Estimated by a model fitted to DFT

Q: What does surrogate r2SCAN+rVV10 give for YGa₂(0001) (P6/mmm) on Mo₂GaC(0001) (P6₃/mmc)?
A: The W_sep is 3.75 J m-2.

Q: What does surrogate r2SCAN+rVV10 give for Cmce CoGe2(201) on Im-3m W(110)?
A: The W_sep is 4.14 J m-2.

Q: What does surrogate r2SCAN+rVV10 give for MnTiO₃(0001) (R3̄) on ZnSiO₃(100) (C2/c)?
A: The W_sep is 1.95 J m-2.

Task: estimate the surrogate r2SCAN+rVV10 result for K(100) (Im3̄m) on TaB₂(0001) (P6/mmm).
Answer: W_sep 1.53 J m-2